| Compound | Symmetry | System | Theory | Remark | Result |
|---|---|---|---|---|---|
| WRuOs | R-3 | - | ML-r2SCAN | - | shear modulus G 157 GPa |
| a-SnBON (20.8 at.% Sn, 17.7 at.% B, 48.6 at.% O and 12.9 at.% N) | - | - | ML-r²SCAN with HSE06's shift | a learned potential made the glass; this method failed a lab check | estimated Tauc gap 2.96 eV |
| Er4WN4 | I4/m | (110) surface | ML-r2SCAN | - | surface energy γ 1.73 J/m2 |
| bilayer Ti2SbTe2 | - | - | ML-r²SCAN+rVV10 | this method failed a lab check | ideal work of separation 0.382 J/m2 |
| TiO(SO3) | P212121 | - | ML-r²SCAN+U | - | estimated VBM–CBM gap 2.25 eV |
| In0.3125Ga0.6875P0.5625Sb0.4375/In0.8125Ga0.1875P on InP(110) | - | - | ML-HSE06 with spin–orbit coupling | this method failed a lab check | valence band lineup (In0.3125Ga0.6875P0.5625Sb0.4375 measured from In0.8125Ga0.1875P) 0.62 eV |
| amorphous silicon aluminum yttrium tantalum oxide (Al/(Si+Al+Y+Ta) = 0.18, Y/(Si+Al+Y+Ta) = 0.1, Ta/(Si+Al+Y+Ta) = 0.09) | - | - | ML-HSE06 | a learned potential made the glass | estimated E_gap (incl. tail states) 5.43 eV |
| a-Se-S-As-Ga (26 at.% S, 15 at.% As and 8 at.% Ga, balance Se) | - | - | an ML model of a learned potential | - | density ρ 3.75 g/cm^3 |
| Pd13Ge2 | P-1 | (11-2) surface | ML-BEEF-vdW, on RPBE's structures | - | BEEF-vdW hydrogen adsorption energy E_ads -0.42 eV |
| SrGa2Ge2O8 | P21/c | substitutional La impurity at the Sr site, in the growth that favours it most | ML-r²SCAN with HSE06 band edges | further charges may be stable | defect formation energy with EF halfway between the VBM and CBM -0.65 eV |
| Ti5Ag3 | P63/mcm | (10-10) surface | ML-r2SCAN | - | workfunction 4.08 eV |
| GaAs1−xPx (x = 0.3125)/Al0.4375Ga0.5625As0.9375Sb0.0625 heterojunction, (001) orientation, at the in-plane lattice constant of GaAs0.3125P0.6875 | - | - | ML-HSE06 with spin–orbit coupling | this method failed a lab check | conduction band lineup (Al0.4375Ga0.5625As0.9375Sb0.0625 measured from GaAs0.6875P0.3125) -0.18 eV |
| amorphous gallium scandium aluminum titanium oxide (Sc/(Ga+Sc+Al+Ti) = 0.32, Al/(Ga+Sc+Al+Ti) = 0.21, Ti/(Ga+Sc+Al+Ti) = 0.12) | - | - | ML-r2SCAN | a learned potential made the glass | energy of formation -2.98 eV/atom |
| Na2UPu2S6 | C2/m | S self-interstitial, in the growth that favours it most | ML-r²SCAN+rVV10 with HSE06 band edges | further charges may be stable | defect formation energy with EF halfway between the VBM and CBM 1.12 eV |
| CuPtBr6 | Ibam | (010) surface | ML-r2SCAN | - | ionisation energy 6.80 eV |
| LaZrN2I | P21/m | - | ML-r²SCAN+rVV10 | - | conduction-band effective mass 0.91 m₀ |
| Cu2MnTe2 | F-43m | (100) surface, from the bulk band edges | ML-HSE06 | - | ionisation energy 5.08 eV |
| Ba4Ta2O9(10-12) (P63/m)/SrSn(111) (Cmcm), lattice match 2 | - | - | ML-r²SCAN+rVV10 | this method failed a lab check | work of separation W_sep 0.87 J/m2 |
| Mo | - | Ru in dilute solid solution | ML-r2SCAN | - | solution energy relative to the elemental solute 0.60 eV |
| InAl2Sb3 | Cc | substitutional C impurity at the Sb site | ML-HSE06 | further charges may be stable | acceptor ionization energy (-/0) 0.03 eV |
| a-BaSiON (36.2 at.% Ba, 12.7 at.% Si, 30.2 at.% O and 21 at.% N) | - | - | ML-r²SCAN+rVV10 | a learned potential made the glass | modulus of elasticity in tension 45.5 GPa |
| Mg6Au5Sn | Immm | (105) surface | ML-r2SCAN | - | r2SCAN-calculated oxygen adsorption energy ΔE_O -0.83 eV |
| Sn5O6 | C2/m | neutral O vacancy, O-rich | ML-r2SCAN | - | defect formation energy 3.77 eV |
| MgCaN | R3m | (0001) surface | ML-r2SCAN | - | surface energy γ 0.68 J/m2 |
| RbBi(TeO4)Cl2 | P212121 | - | ML-r2SCAN | - | conduction-band effective mass 1.96 m₀ |
| Zr-Y-Ta metallic glass (22 at.% Y and 16 at.% Ta, balance Zr) | - | - | ML-r2SCAN | a learned potential made the glass | density ρ 7.17 g/cm^3 |
| Ca4AgAsS3 | P63/mmc | (10-16) surface | ML-r2SCAN | - | surface energy γ 0.78 J/m2 |
| Be in contact with GaP(110) | - | - | ML-r2SCAN | - | interface energy per unit area 1.72 J/m2 |
| Pb4HfW3O15 | P21 | - | ML-r²SCAN+U | - | heat of formation -2.21 eV/atom |
| La2CoNi9 | Imm2 | - | ML-r2SCAN | - | heat of formation -0.17 eV/atom |
| single-layer MoS2 supported on Cd(0001) | - | - | ML-r²SCAN+rVV10 | - | rigid work of separation 0.49 J/m2 |
| film of CuAlS2(110) (I-42d) on InF3(0001) (R-3c) | - | - | ML-r²SCAN+rVV10 with HSE06 band edges | - | valence band lineup (CuAlS2 measured from InF3) 4.92 eV |